crystal & symmetry & method & clamped-ion dielectric permittivity ε(∞) \\
\hline
CdSeO4 & Cmcm & ML-DFT-r2SCAN & 3.15 \\
BeSb2 & Pna21 & ML-DFT-HSE06 & 11.9 \\
Bi4Mo2P4PbS19 & R-3m & ML-DFT-HSE06 & 7.16 \\
LiSiO(OH)3 & Pc & ML-DFT-HSE06 & 2.27 \\
ZrOSe & P213 & ML-DFT-HSE06 & 7.58 \\
CuGaSSe & Cc & ML-r2SCAN and r2SCAN+rVV10 & 8.3 \\
Li4Br3Cl & C2221 & ML-DFT-HSE06 & 2.68 \\
CsO3 & Pnma & ML-r2SCAN and r2SCAN+rVV10 & 2.56 \\